Estimates, from a fitted model

# ML-estimated direct gap [eV]; ML-estimated coefficient of thermal expansion [10⁻⁶/K]; ML-estimated ε_0; ML-estimated bandgap [eV]
H8AuC6N4I5, 1.71, 26, 5.2, 1.6
SrPtSe3, 1.08, 14, 16.7, 1.0
ZrNF, 3.60, 9, 18.8, 3.1
ZnCu0.4Li1.6SiS4, 3.93, 11, 7.8, 3.4
Fe0.13Cr1.87O3 (R-3c), 2.40, 7.2, 14.0, 2.7
K4Rb3Al2Br13, 5.51, 38, 5.8, 5.2
InS4SiAg, 3.27, 8, 9.2, 2.9
Ge0.94N0.06, 0.73, 9, 18.1, 0.57
Ca5In4O11, 3.64, 11, 14.4, 3.6
ZnCo3Se4, 1.34, 10, 10.9, 1.4
Cs2Ni3S4, 1.84, 24, 9.4, 1.4
K2.7Li0.3Sb (P63/mcm), 1.35, 34, 10.2, 1.1
Ca3In3N5, 1.90, 11, 18.3, 1.7
La3ScS6, 2.07, 13, 21.4, 2.0
YTlSe2, 2.26, 16, 22.6, 1.5
Si3P3Ru (Cm), 1.84, 6.2, 18.4, 1.7
Cs2AgBiBr3.4I2.6, 2.30, 26, 12.4, 2.1
Ta0.5Hf0.2N0.5O1.8, 3.27, 4.1, 37.9, 2.9
KBaAsS4, 3.03, 23, 9.8, 2.9
CsSe2Tl, 1.83, 25, 10.1, 1.7
Mg0.08Zn0.92Se (F-43m), 2.62, 7.9, 8.9, 2.8
Ba0.8Sr0.2SeO3, 5.15, 20, 9.5, 4.6
FeI2S, 1.54, 25, 7.4, 1.8
PdAg3Se4, 0.70, 14, 15.0, 0.60
Ge0.44Sn0.56Se, 0.97, 14, 25.6, 1.0
Sr2LaAlO5, 5.72, 12, 19.7, 5.7
Cd1.7Ca0.3Os2O7, 0.37, 5.1, 24.6, 0.23
CaGeO2, 3.09, 13, 12.0, 2.9
GeS0.08Se0.92, 1.23, 14, 22.0, 1.2
LaMoN3, 1.91, 9, 39.7, 1.1
YN0.95C0.05, 1.37, 9, 74, 1.7
Ge0.2Sn0.8O (Pnma), 2.41, 14, 15.9, 1.7